Surrogate-model predictions

estimated r2SCAN predicts that the Ta interstitial in charge state +3 in Hf0.5Zr0.5O2 in hafnia's polar orthorhombic form, with Hf and Zr in alternate (001) planes has an energy barrier for diffusion (excluding formation) of 2.35 eV.
surrogate HSE06 predicts that Ta interstitial with charge +3 in zinc-blende BAs has an activation energy for migration of 2.45 eV.
surrogate r2SCAN gives N_As + V_As complex carrying total charge -1 in AlAs [F-43m] (zinc-blende) a hopping barrier for long-range diffusion of 2.57 eV.
ML-r2SCAN predicts that the Te_O-V_O pair, q = +2 in bixbyite Y2O3 has a long-range migration barrier of 2.42 eV.
surrogate r2SCAN predicts that the -2 state of Si-site Au with an adjacent Si vacancy in SiC (4H) has a migration enthalpy of 3.44 eV.
estimated HSE06 predicts that the interstitial Mo atom [+2] in rutile TiO2 has a migration barrier of 1.71 eV.
surrogate r2SCAN gives the interstitial Mo atom in charge state +4 in ZnO [P63mc] (wurtzite) a hopping barrier for long-range diffusion of 1.4 eV.
ML-predicted r2SCAN predicts that the -5 state of Fe on the Ge site paired with a Ge vacancy in rutile GeO2 has a long-range migration barrier of 2.47 eV.
surrogate r2SCAN gives migration of interstitial Cr in SiO2 [P3221] (α-quartz, charge +3) a long-range migration barrier of 0.53 eV.
ML-r2SCAN gives As migration by the interstitial mechanism in MgO [Fm-3m] (rock-salt, charge +1) an activation energy for migration of 1.08 eV.
estimated r2SCAN gives Mn atom at an interstitial site in the +4 charge state in crystalline InGaZnO4, with Ga and Zn ordered in rows a migration barrier of 1.55 eV.
ML-estimated r2SCAN gives In on Ni moving with a neighbouring V_Ni in NiSi (orthorhombic) a migration energy of 2.62 eV.
estimated r2SCAN predicts that interstitially diffusing Ag with charge 0 in Al2O3 [R-3c] (corundum) has a rate-limiting migration barrier of 1.25 eV.
ML-HSE06 predicts that substitutional N on the O sublattice diffusing with a O vacancy carrying total charge -1 in HfO2 [P21/c] (monoclinic) has a hopping barrier for long-range diffusion of 3.2 eV.
ML-r2SCAN gives interstitially diffusing Pd in the 0 charge state in WS2 [P63/mmc] (bulk 2H) a migration barrier of 0.93 eV.
ML-estimated r2SCAN gives Cr on interstitial sites in charge state +1 in YF3 [Pnma] (orthorhombic) a migration barrier of 1.33 eV.
ML-predicted r2SCAN gives diffusing Ta interstitials in charge state 0 in wurtzite BeO a hopping barrier for long-range diffusion of 1.72 eV.
surrogate r2SCAN predicts that the -2 state of interstitial Ge in CdTe (zinc-blende) has a rate-limiting migration barrier of 0.78 eV.
ML-estimated r2SCAN gives the Zn interstitial [0] in Ga2O3 (β-phase) a kinetic barrier to long-range diffusion of 0.42 eV.
ML-estimated r2SCAN predicts that Ge migration by the vacancy mechanism in TiC [Fm-3m] (rock-salt, on Ti's site, paired with a vacancy of Ti) has a hopping barrier for long-range diffusion of 4.38 eV.
ML-estimated r2SCAN gives the Ag interstitial carrying total charge +2 in La2O3 [P-3m1] (hexagonal) an energy barrier for diffusion (excluding formation) of 1.11 eV.
estimated r2SCAN gives Cr atom at an interstitial site in charge state +2 in YOF (rhombohedral) an energy barrier for diffusion (excluding formation) of 1.73 eV.
ML-r2SCAN predicts that Co_N with a neighbouring V_N in WC-type TaN has an energy barrier for diffusion (excluding formation) of 4.74 eV.
surrogate r2SCAN predicts that S_i in the -2 charge state in bulk 2H-WSe2 has a migration barrier of 1.34 eV.
ML-predicted r2SCAN gives migration of interstitial Hf in GaSb [F-43m] (zinc-blende, charge +4) a long-range migration barrier of 1.7 eV.
ML-estimated HSE06 gives Be in interstitial configuration, q = +2 in zinc-blende ZnSe an energy barrier for diffusion (excluding formation) of 0.74 eV.
estimated r2SCAN meta-GGA predicts that interstitial vanadium diffusion in rhombohedral LaAlO$_3$ (q=+5) has a migration barrier of 2.67 eV.
ML-estimated r2SCAN gives Mo_In bound to a nearest-neighbour In vacancy, q = 0 in InP (zinc-blende) a hopping barrier for long-range diffusion of 2 eV.
ML-estimated HSE06 gives Sb atom at an interstitial site in charge state +1 in zinc-blende GaP a migration barrier of 0.94 eV.
surrogate r2SCAN predicts that Ga atom at an interstitial site carrying total charge -1 in ZnS (zinc-blende) has a migration enthalpy of 0.95 eV.
ML-estimated r2SCAN gives the +3 state of As_N bound to a nearest-neighbour N vacancy in AlN (wurtzite) an energy barrier for diffusion (excluding formation) of 3.28 eV.
ML-estimated HSE06 predicts that vacancy-assisted Te on N sites (with V_N) in the +2 charge state in β-Si3N4 has a migration energy of 5.09 eV.